These calculated values have been blurred a little, so none is exact.

In approximate DFT-r2SCAN, the upper limit of the migration energy for three-dimensional diffusion associated with the magnesium–vacancy pair moving on the gallium sublattice in GaN (charge state -4) (remark: The guest and the vacancy have formal charges of one sign, so they may repel, and be kept together only by the definition) is 2.82 eV.
The segregation energy relative to the bulk for Sb_Ge at the a-Ti$_{0.50}$(Si,Ge)0.50/Si$_{0.5}$Ge$_{0.5}$ contact (plane 4, site 5, 3 Ge + 1 Si neighbours, wide sample 6), according to approximate HSE06 + spin-orbit coupling, is about -0.5 eV.
The approximate r²SCAN (VASP, relaxed) number for the segregation energy relative to the bulk of the Ga_Si defect coordinated to 2 Ge and 2 Si at site 1 in plane 4 of Si$_{0.5}$Ge$_{0.5}$/a-Ti$_{0.50}$(Si,Ge)0.50 junction sample 1 is -0.4 eV.
The approximate PBE0 functional places the (-2/-4) thermodynamic transition level above the valence band edge for a defect pair of phosphorus replacing silicon and the hydrogen interstitial in sinoite (Si$_{2}$N$_{2}$O) (remark: some electrons of P_Si–H_i(-4) may be the host's own; P_Si–H_i(-4) may not be converged; the host may rearrange around P_Si–H_i(-4)) at 7.05 eV.
